Wherever a method is named below, the value is a machine-learned estimate of what it would give, not a calculation or measurement. Some random noise has been added.

For a system consisting of the vacancy-dopant cluster AsN2V in germanium (remark: all defects neutral), the ML-predicted HSE06 overall binding energy is 5.2 eV.
If you need the trapping energy (energy released when the neutral cluster binds one more neutral interstitial) for the N interstitial attached to a vacancy whose nearest neighbours include two N in silicon, ML-predicted HSE06 gives about 3.1 eV.
For Si (Fd-3m) containing interstitial Ta and the Nb_i defect as nearest neighbours, ML-predicted HSE06 gives the complex binding energy (sum of the two neutral formation energies minus that of the neutral pair) as about 0.8 eV.
Question: For the dopant-decorated vacancy GaMgV in Ge, what is the total neutral-cluster binding energy in ML-predicted HSE06? Answer: about 2.04 eV.
The neutral-pair binding energy (positive when the pair is more stable than its separate neutral parts) for interstitial Li and a single Pd interstitial on neighbouring sites in silicon, according to ML-predicted HSE06, is 1.0 eV.
For the attachment energy (one extra neutral interstitial joining a neutral cluster, positive if bound) of the complex formed when the F interstitial joins the vacancy-dopant cluster BeV in Ge, ML-predicted HSE06 yields 2.2 eV.
In this work, the defect binding energy (pair and separate parts all uncharged, positive means bound) for SiGe (F-43m) with In on the Si sublattice sitting right next to an extra Fe atom between lattice sites at the ML-predicted HSE06 level is 0.76 eV.
Applied to Si containing Zr on the Si sublattice and Pd at a site normally held by Si as nearest neighbours, ML-predicted HSE06 gives the defect-pair binding energy (all species neutral, positive for attraction) as 1.56 eV.
For a single Nb atom replacing Ge immediately neighbouring Ni substituting for Ge in Ge, we find the ML-predicted HSE06 defect binding energy (pair and separate parts all uncharged, positive means bound) to be 1.9 eV.
